README: all listed values are machine-learned estimates of what the stated method would give and should not be cited as calculations or measurements. Some random noise has been added.

This section concerns an overlayer of W(110) on LaScO3(100) (orthorhombic perovskite structure) with 7.7e14 Cl atoms per square centimetre at the buried interface (remark: not checked against measurements), whose work of separation after relaxation in ML-r2SCAN is 0.2 J/m2.
ML-HSE06 | α-quartz SiO2 with substitutional Se on the O site sitting right next to substitutional Bi on the O site | neutral complex binding energy | about 0.3 eV
The binding energy (neutral pair relative to its separate neutral parts, positive if bound) that ML-HSE06 assigns to the 1NN complex of a single Cr interstitial with a single Te atom replacing Se in bulk 2H-WSe2 is about -0.3 eV.
In this work, the neutral-pair binding energy for interstitial Ta in the first coordination shell of F on the P sublattice in InP (F-43m) at the ML-HSE06 level is 1.9 eV.
With exchange and correlation described by ML-r2SCAN, the segregation energy (minimum dopant energy over interface sites minus its energy within the semiconductor) for an extra F atom between lattice sites at the plane of contact between Ca2N and Si(111) (remark: an idealized interface) is -4.0 eV.
The neutral-state binding energy for an extra Mo atom between lattice sites paired with a single Ru interstitial at nearest-neighbour distance in wurtzite BeO, according to ML-HSE06, is -0.1 eV.
For the Zr2Cu/Si(001) heterointerface hosting one Cr atom in an interstitial position (remark: an idealized interface), the dopant segregation energy (best interface site relative to the semiconductor interior, negative if the interface is preferred) expected from ML-r2SCAN is about -2.1 eV.
ML-r2SCAN | the ScIr (relaxed from COD 1537629)/Si(110) heterointerface hosting the C interstitial (remark: an idealized interface) | interface segregation energy | -1.9 eV
According to ML-HSE06, the defect binding energy (pair and separate parts all uncharged, positive means bound) for N substituting for C next to Se occupying one C site in SiC (P63mc) equals 1.4 eV.
In this work, the work of separation (relaxed, with the impurity staying on whichever surface gives the lower energy) for a layer of Pd(001) on a substrate of fluorite-type CdF2(111) with N at an areal density of 8.0 nm^-2 sandwiched between them (remark: not checked against measurements) at the ML-r2SCAN level is 0.3 J/m².
In the case of interstitial Sc bound to a complex of one vacancy and one S on adjoining lattice sites in Si (remark: all defects neutral), the stepwise interstitial binding energy from ML-HSE06 is 3.28 eV.
Here the binding energy (drop in energy from two distant neutral defects to one neutral pair) for Mn at an interstitial site immediately neighbouring substitutional W on the Ca site in CaF2 is given by ML-HSE06 as 3.2 eV.
The neutral-pair binding energy (positive when the pair is more stable than its separate neutral parts) obtained with ML-HSE06 for the Y-on-Si substitution and a single W interstitial in adjacent positions in the SiGe, ordered as zinc blende (the real alloy is random) lattice is 1.9 eV.
Q: What is the ML-HSE06 defect-pair binding energy (all species neutral, positive for attraction) for a complex of substitutional H on the O site and Ba on the Mg sublattice at nearest-neighbour separation in MgO? A: 0.7 eV.
Result for Au(001) on NiGe(011) (MnP structure) with a sheet density of 6.5e14 Mg atoms per cm² trapped beneath the film (remark: not checked against measurements), ML-r2SCAN level, work of separation after relaxation: 1.5 J/m2.
